Output of a DFT surrogate for known or invented materials:

We ran ML-r2SCANh on SbAgO2 in R-3m, no. 166 and found that its predicted band gap is 1.1 eV.
When interstitial Ag in Ag2Bi2SeS3 in P3121 is calculated with ML-r2SCAN with HSE06 band edges (remark: further charges may be stable), the ε(+/0) − Ev is 1.1 eV.
We ran ML-r2SCAN meta-GGA on the (113) surface of NbFe2Ni9 in P4/mmm and found that its work function φ is 4.9 eV.
When amorphous Ge8Sb21Te71 (at.%) is calculated with an ML model of a learned potential, the mass density ρm is 5.9 g/cm3.
We ran ML-r2SCAN with HSE06's shift on amorphous (HfO2)0.5(SiO2)0.436(Lu2O3)0.064 (remark: a learned potential made the glass; this method failed a lab check) and found that its predicted optical band gap (Tauc) is 5.9 eV.
We ran ML-r2SCAN+U on CsBaNp2O7 in P4/mmm and found that its formation energy is -3.1 eV atom⁻¹.
We ran ML-r2SCAN+rVV10 on cesium bismuth platinum sulfide (Cs2Bi2Pt2S7) in Fd-3m, no. 227 and found that its shear modulus is 17 GPa.
We ran ML-HSE06 hybrid DFT on calcium tungsten indium arsenide (Ca3WInAs5) in P63mc, no. 186 and found that its predicted band gap is 0.0 eV.